Surrogate-model predictions

At the surrogate HSE06 level, the nearest-neighbour configuration of Ta substituting for Hf and the Br_O substitutional defect in monoclinic HfO2 shows a fixed-charge binding energy for Br_O(+3) + Ta_Hf(+1) → Br_O–Ta_Hf(+4) of -0.64 eV.